Calculated results with some random noise added

| formula | space group | system | theory | remark | result |
|---|---|---|---|---|---|
| monoclinic hafnium(IV) oxide | P2₁/c, No. 14 | Ti on the Hf site complexed with In on the Hf site (TiHf–InHf) | approximate HSE06 | - | pair binding energy (energy cost of separating the pair) for (In_Hf-Ti_Hf)⁰ from In_Hf⁰ + Ti_Hf⁰ 0.05 eV |
| zircon-type hafnium(IV) silicate | - | vacancy on the Si sublattice complexed with F on the O site (VSi–FO) | approximate HSE06 | the host may rearrange around F_O–v_Si(0); F_O–v_Si can rearrange into a lower defect; v_Si(0) can rearrange into a lower defect; v_Si can rearrange into a lower defect | pair binding energy (energy cost of separating the pair) for neutral pair from neutral constituents 6.31 eV |
| α-gallium mononitride | - | interstitial F complexed with Mn on the Ga site (Fᵢ–Mn_Ga) | approximate HSE06 | Mn_Ga–F_i can rearrange into a lower defect; F_i can rearrange into a lower defect | pair binding energy (energy cost of separating the pair) for (Mn_Ga-Fᵢ)⁻ from Mn_Ga⁰ + Fᵢ⁻ 1.35 eV |
| sapphire (aluminum(III) oxide) | - | Zn on the Al site complexed with C on the O site (ZnAl–CO) | approximate HSE06 | C_O–Zn_Al(-3) has rearranged away from the named sites | pair binding energy (energy cost of separating the pair) for (C_O-Zn_Al)³⁻ from C_O²⁻ + Zn_Al⁻ -0.36 eV |
| 4H-SiC | P63mc | interstitial N next to interstitial O | approximate HSE06 | N_i–O_i can rearrange into a lower defect; the host may rearrange around N_i–O_i(+1); N_i can rearrange into a lower defect | pair binding energy (energy cost of separating the pair) for E_F = E_v + E_g/2 1.63 eV |
| alpha-quartz silicon(IV) oxide | - | vacancy on the Si sublattice complexed with P on the Si site (VSi–PSi) | approximate HSE06 | P_Si–v_Si(-3) may not be converged; v_Si(-4) may not be converged | pair binding energy (energy cost of separating the pair) for n-type limit, E_F = E_c 0.9 eV |
| diamond cubic elemental silicon | Fd3̄m, No. 227 | interstitial C complexed with substitutional Al (Cᵢ–Al_Si) | approximate HSE06 | Al_Si–C_i can rearrange into a lower defect | pair binding energy (energy cost of separating the pair) for (Al_Si-Cᵢ)⁰ from Al_Si⁻ + Cᵢ⁺ 0.92 eV |
| hexagonal germanium(IV) oxide | - | interstitial H complexed with Al on the Ge site (Hᵢ–Al_Ge) | approximate HSE06 | - | pair binding energy (energy cost of separating the pair) for neutral pair from neutral constituents 4.94 eV |
| 2H-MoS2 | P63/mmc | C on S's site next to F on S's site | approximate HSE06 | - | pair binding energy (energy cost of separating the pair) for neutral pair from neutral constituents 0.67 eV |
| cubic scandium sesquioxide | Ia3̄, No. 206 | Zr on the Sc site complexed with Mg on the Sc site (ZrSc–MgSc) | approximate HSE06 | - | pair binding energy (energy cost of separating the pair) for neutral pair from neutral constituents 5 eV |
| β-gallium sesquioxide | C2/m, No. 12 | interstitial Li complexed with N on the O site (Liᵢ–N_O) | approximate HSE06 | - | pair binding energy (energy cost of separating the pair) for (N_O-Liᵢ)⁰ from N_O⁻ + Liᵢ⁺ 0.72 eV |
| monoclinic zirconium(IV) oxide | - | Nb on the Zr site complexed with N on the O site (NbZr–NO) | approximate HSE06 | N_O–Nb_Zr(+6) may not be converged | pair binding energy (energy cost of separating the pair) for Fermi level at the host's own trapped hole's level -0.2 eV |